Estimated by a model fitted to DFT

{"formula": "3C-silicon carbide", "sg": "F-43m", "case": "oxygen incorporated on the carbon sublattice complexed with sulfur incorporated on the silicon sublattice", "xc": "estimated HSE06", "pair binding energy (isolated defects minus complex) for O_C× + S_Si× → (O_C-S_Si)× [eV]": 2.5}
{"formula": "alpha-aluminum oxide", "case": "gallium incorporated on the aluminum sublattice complexed with lanthanum incorporated on the aluminum sublattice", "xc": "ML-HSE06", "pair binding energy (isolated defects minus complex) for Ga_Al× + La_Al× → (Ga_Al-La_Al)× [eV]": 0.1}
{"formula": "monoclinic zirconium dioxide", "case": "tin incorporated on the zirconium sublattice complexed with titanium incorporated on the zirconium sublattice", "xc": "ML-estimated HSE06", "pair binding energy (isolated defects minus complex) for neutral pair from neutral constituents [eV]": 0.11}
{"formula": "cubic scandia", "case": "zinc incorporated on the scandium sublattice complexed with the carbon interstitial", "xc": "ML-HSE06", "pair binding energy (isolated defects minus complex) for Zn_Sc′ + Cᵢ•••• → (Zn_Sc-Cᵢ)••• [eV]": 2.43}
{"formula": "cubic BAs", "sg": "F-43m", "case": "Al on B's site next to interstitial vanadium (V, which isn't a vacancy)", "xc": "ML-HSE06", "pair binding energy (isolated defects minus complex) for neutral pair from neutral constituents [eV]": 0.2}
{"formula": "wurtzite gallium(III) nitride", "sg": "P6₃mc", "case": "boron incorporated on the gallium sublattice complexed with nickel incorporated on the gallium sublattice", "xc": "surrogate HSE06", "pair binding energy (isolated defects minus complex) for B_Ga× + Ni_Ga× → (B_Ga-Ni_Ga)× [eV]": 0.18}
{"formula": "bixbyite indium(III) oxide", "sg": "Ia-3", "case": "Pᵢ diffusion, q=+3", "xc": "estimated HSE06", "migration barrier [eV]": 1.69}
{"formula": "wurtzite aluminum nitride", "sg": "P6₃mc", "case": "indium incorporated on the aluminum sublattice complexed with tin incorporated on the aluminum sublattice", "xc": "ML-HSE06", "pair binding energy (isolated defects minus complex) for In_Al× + Sn_Al• → (In_Al-Sn_Al)• [eV]": -0.04}
{"formula": "h-BN", "sg": "P63/mmc", "case": "Zr on B's site next to interstitial F", "xc": "ML-predicted HSE06", "pair binding energy (isolated defects minus complex) for Zr_B• + Fᵢ′ → (Zr_B-Fᵢ)× [eV]": 2.51}
{"formula": "IGZO (InGaZnO₄)", "sg": "P2/m", "case": "barium incorporated on the indium sublattice complexed with a zinc vacancy, an ordered alloy", "xc": "ML-HSE06", "pair binding energy (isolated defects minus complex) for Ba_In′ + V_Zn′′ → (Ba_In-V_Zn)′′′ [eV]": -0.31}
{"formula": "beta-gallium(III) oxide", "sg": "C2/m", "case": "molybdenum incorporated on the gallium sublattice complexed with scandium incorporated on the gallium sublattice", "xc": "ML-predicted HSE06", "pair binding energy (isolated defects minus complex) for Mo_Ga••• + Sc_Ga× → (Mo_Ga-Sc_Ga)••• [eV]": 0}
{"formula": "polar orthorhombic hafnia", "sg": "Pca2₁", "case": "V_O-mediated N_O diffusion, q=+1", "xc": "ML-estimated HSE06", "migration barrier [eV]": 1.27}